ML estimates (not calculations):

YScAlB4W (Pmmm) by ML-r2SCAN → density of states at the Fermi level 0.27 per eV per atom
Y2AlRh3 (Cmmm, #65) by ML-r2SCAN → density of states at the Fermi level 0.29 per eV per atom